A fitted model's guesses (not calculations):

We ran ML-r2SCAN, quasi-harmonic to first order on Au2Ag2Cu17Sc2 in P4_2/mmc, tetragonal and found that its mean linear thermal expansion at 300 K by r2SCAN is 15.2 10⁻⁶/K.

We ran ML-r²SCAN on the (310) surface of Y3Re2P in P4132 and found that its work function is 3.05 eV.

When ZnCa4O5 in I4, tetragonal is calculated with ML-r2SCAN+rVV10, the formation energy is -2.91 eV per atom.

When cobalt-iron-tantalum-silicon glass (49 at.% Co, 24 at.% Fe, 17 at.% Ta and 10 at.% Si) is calculated with ML-r²SCAN (remark: a learned potential made the glass; the modulus is about 15% above a fully relaxed glass's), the Young's modulus is 170 GPa.

We ran ML-r²SCAN on the interchange of one Ir atom and one Te atom in IrNiTe4 in P2/m, monoclinic (charge: 0) and found that its energy to exchange two nearby atoms is 2.66 eV.

When HfNbO4 in P2/c, monoclinic is calculated with ML-r²SCAN, the shear modulus is 84 GPa.

We ran ML-r²SCAN on the (201) surface of Gd5Mo2O12 in C2/m and found that its ionization energy is 4.25 eV.

We ran ML-r2SCAN+rVV10 on palladium-yttrium-oxygen-hydrogen glass (27 at.% Pd, 19 at.% Y, 12 at.% O and 42 at.% H, density 2.254 g/cm³) (remark: a learned potential made the glass) and found that its formation energy is -1.04 eV/atom.

When a single tin impurity atom in niobium metal in Im-3m, cubic is calculated with ML-r²SCAN, the heat of solution from its element is -0.80 eV.

We ran ML-r2SCAN+rVV10 on NH4LiPO3F·H2O in Pc and found that its hole mass is 17.0 m_e.

When La4Au3Ga in Amm2 is calculated with ML-PBEsol, the formation energy is -0.72 eV per atom.

When a Na3ThP3Se11(103) slab in P-1, triclinic (from the bulk band edges) is calculated with ML-r²SCAN, the ionization energy is 5.77 eV.

We ran ML-r²SCAN on potassium metavanadate in Cc, monoclinic (remark: without LO-TO splitting) and found that its highest zone-center phonon is 975 cm⁻¹.

When the interface between Cu (111) and Zr-terminated CaZrO3 (010) is calculated with ML-r2SCAN+rVV10 with HSE06 band edges, the electron barrier is 2.31 eV.

We ran ML-r2SCAN+rVV10 with HSE06 band edges on the ZnSe (110)/CaZn2As2 (10-11) heterojunction and found that its valence offset (film less substrate) is -1.46 eV.

When Bi2Se3 monolayer contacted by Mo (110) is calculated with ML-r2SCAN+rVV10 with HSE06 band edges (remark: this method failed a lab check), the electron barrier is -0.48 eV.

We ran ML-r²SCAN on crystalline Al3Mo on amorphous HfSiO4 (remark: a learned potential made the glass; this method failed a lab check) and found that its effective work function is 4.03 eV.

When cobalt-zirconium-boron glass (50 at.% Co, 31 at.% Zr and 19 at.% B) is calculated with ML-r²SCAN (remark: a learned potential made the glass), the density is 7.53 g/cm³.

We ran ML-r2SCAN with HSE06 band edges on Ge on P's site in CoP2 in P21/c (remark: further charges may be stable) and found that its transition level above valence band (0/-1) is 0.04 eV.

We ran ML-r²SCAN on HfSr6Se8 in Fm-3m, cubic and found that its static dielectric constant is 11.4.

When a C9H8Cl2O(110) slab in P2_1/c, monoclinic (from the bulk band edges) is calculated with ML-r²SCAN, the ionization energy is 5.74 eV.

When palladium(II) nitrate in P2_1/c, monoclinic is calculated with ML-r2SCAN+rVV10, the electron effective mass is 7.4 electron masses.

When amorphous Al65Sb35 oxide is calculated with ML-r²SCAN (remark: a learned potential made the glass), the predicted gap with tail states is 3.10 eV.

When the Ag2ZnSnS4 (103)/MgB9N (01-15) heterojunction is calculated with ML-r2SCAN+rVV10 with HSE06 band edges, the valence offset (film less substrate) is 0.09 eV.